Estimated by a model fitted to DFT

Crystal; Method; Remark; Ideal work of separation (W_sep) [J m⁻²]
IrO2(110) (P4_2/mnm) on an InGaSb2(100) (P-4m2) [zincblende (110)] substrate; ML-predicted r2SCAN+rVV10; this method failed a lab check: work of separation; 1.9